# Machine-learning estimates for known or invented materials (not first-principles results)

[ML-DFT-r2SCAN] Cs₂RuO₂F₄ (C2/m, monoclinic): hole density-of-states effective mass = 27.7 m_e
[ML-DFT-r2SCAN] YCr2 (Cmcm): root mean square (RMS) electron velocity on the Fermi surface = 2.24 ×10⁵ m/s
[ML-r2SCAN, against HSE06's band edges] ordered Zr₀.₇₅Ti₀.₂₅O₂ (I4̄2m, tetragonal), Cᵢ: deepest defect level measured from the nearest band edge = 2.21 eV
[ML-DFT-r2SCAN] InSiP₃ (Pnma, orthorhombic): elastic modulus c13 = 45 GPa
[ML-DFT-r2SCAN] Rb₃CoH₆ (P2₁/c, monoclinic): vibrational Helmholtz free energy at 298 K = 81 meV per atom
[ML-r2SCAN+rVV10] CuMg₂InSe₄ (I4̄, tetragonal): predicted band-gap deformation potential dE_g/d ln V = -3.57 eV
[ML-r2SCAN+U and HSE06] CsK₂V₆Cr₃O₂₁ (P2/c, monoclinic): intensity of the strongest IR band = 4889 km/mol
[ML-r2SCAN+rVV10] Ti₉Se₂(010) [Pbam]/HoMg(100) [Pm3̄m] junction: work function difference (Ti₉Se₂ minus HoMg) = 0.91 eV
[ML-DFT-r2SCAN] IrPd₂Mn₆ (P3̄1m, trigonal): min. plasma freq. = 2.43 eV
[ML-DFT-r2SCAN] La₂Co₄SnAs₃ (P4̄m2, tetragonal): dip position in the reflection spectrum = 487 nm
[ML-DFT-r2SCAN] Ge₁₀H₈CdF₄B₂ (P2₁/c, monoclinic): r2SCAN gap without SOC = 1.45 eV
[ML-r2SCAN+rVV10] Pm-3m NdHg(111) on P21/c MoO2(100), fit 3: work function difference (NdHg minus MoO₂) = -1.45 eV